# Neural-network predictions for possibly hypothetical materials (not calculations)

Crystal  Symmetry  Case  Theory  Remark  Transition level above valence band (0/-1) [eV]
BaAl4O7  Pnma  Mg on Al's site  ML-r2SCAN with HSE06 band edges  further charges may be stable  1.69
SSeW  P-6m2, No. 187  substitutional N impurity at the Se site (N_Se)  ML-r2SCAN+rVV10 with HSE06 band edges  further charges may be stable  0.38
RbS2Sb  P-1, No. 2  substitutional O impurity at the Sb site (O_Sb)  ML-r2SCAN+rVV10 with HSE06 band edges  further charges may be stable  0.95
Cd2MgTe3  Cc, No. 9  substitutional Ni impurity at the Mg site (Ni_Mg)  ML-DFT-HSE06  further charges may be stable  1.39
ClF6Na3Sn2  R-3c, No. 167  substitutional Sb impurity at the Sn site (Sb_Sn)  ML-r2SCAN with HSE06 band edges  further charges may be stable  3.32
Ag3PSe4  Pmn21  As on Se's site  ML-r2SCAN with HSE06 band edges  further charges may be stable  0.63
Cu2InAlS4  I-4  Sn on In's site  ML-DFT-HSE06  further charges may be stable  1.68
As4In2MgSi  I-42m, No. 121  Mg on the In site (Mg_In)  ML-DFT-HSE06  further charges may be stable  0.03
ordered AgGaS1.5Se0.5  C2, No. 5  Se-site vacancy (V_Se)  ML-DFT-HSE06  further charges may be stable  1.60
S4Sc2Sr  Pnma, No. 62  substitutional Ir impurity at the Sc site (Ir_Sc)  ML-DFT-HSE06  further charges may be stable  1.55
AsBiCa2O6  Cmc21, No. 36  substitutional N impurity at the O site (N_O)  ML-DD-RSH-CAM  further charges may be stable  2.56
BaLaAuTeSe2  Cmcm  N on Te's site  ML-DFT-HSE06  further charges may be stable  0.07